Estimated by a model fitted to DFT

Crystal & Symmetry & System & Method & Result \\
\hline
monoclinic HfO2 & P21/c & interstitial C next to interstitial F & estimated HSE06 & binding energy (positive if they attract) (C_i(+2) + F_i(-1) → C_i–F_i(+1)) 1.48 eV \\
sapphire (alumina) & - & Ca at the Al position neighboring Fe at the Al position & ML-estimated HSE06 & binding energy (positive if they attract) (Fermi level at the conduction band's bottom) -0.65 eV \\
4H-silicon carbide & - & F at the C position neighboring O at the C position & surrogate HSE06 & binding energy (positive if they attract) (F_C(+1) + O_C(0) → F_C–O_C(+1)) 1.34 eV \\